Machine-learning estimates, not calculations

Calculations on a complex of a C substitutional on Si and vanadium at an interstitial site in α-quartz SiO$_{2}$ with ML-estimated hybrid DFT (HSE06) (remark: shallow levels aren't counted) yield a (2+/+) CTL below the CBM of 4.64 eV.

Calculations on Cl migration by the vacancy mechanism in GaAs (F-43m) (zinc-blende, on As's site, paired with a vacancy of As, charge +3) with estimated hybrid DFT (HSE06) yield a migration barrier of 2.47 eV.

With ML-estimated hybrid DFT (HSE06), we obtain for Ge$_{\mathrm{Zr}}$–Cl$_{\mathrm{i}}$ in zircon (ZrSiO$_{4}$) (remark: shallow levels aren't counted) a (2+/+) CTL below the CBM of 5.9 eV.

With ML-hybrid DFT (HSE06), we obtain for S on C's site next to interstitial Cr in C (Fd-3m) (remark: shallow levels aren't counted) a (3+/2+) CTL above the VBM of 0.39 eV.

With ML-predicted hybrid DFT (HSE06), we obtain for Y$_{\mathrm{B}}$–H$_{\mathrm{i}}$ in BN (#216) a binding energy of the complex (Y$_{\mathrm{B}}^{0}$ + H$_{\mathrm{i}}^{-}$ -> (Y$_{\mathrm{B}}$–H$_{\mathrm{i}}$)$^{-}$, positive if bound) of 0.87 eV.

Calculations on Zn migration by the vacancy mechanism in ZrO2 (P21/c) (monoclinic, on Zr's site, paired with a vacancy of Zr, charge -6) with ML-predicted DFT (r2SCAN) yield a migration barrier of 2.13 eV.

With ML-DFT (r2SCAN), we obtain for O diffusing interstitially in fcc Al a migration barrier of 0.88 eV.

With ML-estimated hybrid DFT (HSE06), we obtain for Co diffusing interstitially in ordered zinc blende SiGe (charge state +1) a migration barrier of 0.67 eV.

With estimated hybrid DFT (HSE06), we obtain for W on In's site next to W on In's site in bixbyite In2O3 (Ia-3) a binding energy of the complex (neutral defects, positive if bound) of -0.97 eV.

With ML-predicted hybrid DFT (HSE06), we obtain for Cr$_{\mathrm{Si}}$–Te$_{\mathrm{Si}}$ in diamond cubic Si (remark: shallow levels aren't counted) a (+/0) CTL above the VBM of 1.01 eV.

Calculations on Mo$_{\mathrm{Si}}$–F$_{\mathrm{i}}$ in 4H-SiC with ML-hybrid DFT (HSE06) yield a binding energy of the complex (Mo$_{\mathrm{Si}}^{+}$ + F$_{\mathrm{i}}^{-}$ -> (Mo$_{\mathrm{Si}}$–F$_{\mathrm{i}}$)$^{0}$, positive if bound) of 1.08 eV.

With estimated hybrid DFT (HSE06), we obtain for Cl$_{\mathrm{N}}$–H$_{\mathrm{i}}$ in hexagonal GaN (remark: shallow levels aren't counted) a (3+/+) CTL above the VBM of 1.59 eV.

Calculations on C$_{\mathrm{O}}$–Cu$_{\mathrm{Hf}}$ in monoclinic HfO$_{2}$ (#14) with ML-predicted hybrid DFT (HSE06) yield a binding energy of the complex (C$_{\mathrm{O}}^{3+}$ + Cu$_{\mathrm{Hf}}^{2-}$ -> (C$_{\mathrm{O}}$–Cu$_{\mathrm{Hf}}$)$^{+}$, positive if bound) of 4.47 eV.

Calculations on Al$_{\mathrm{Sc}}$–S$_{\mathrm{O}}$ in cubic Sc$_{2}$O$_{3}$ with estimated hybrid DFT (HSE06) (remark: shallow levels aren't counted) yield a (2+/0) CTL above the VBM of 2.05 eV.

Calculations on C$_{\mathrm{O}}$–Zn$_{\mathrm{i}}$ in zincite (ZnO) with estimated hybrid DFT (HSE06) yield a binding energy of the complex (neutral defects, positive if bound) of 2.67 eV.

With ML-hybrid DFT (HSE06), we obtain for Nb$_{\mathrm{Al}}$–O$_{\mathrm{N}}$ in 2H-AlN (remark: shallow levels aren't counted) a (2+/+) CTL above the VBM of 2.89 eV.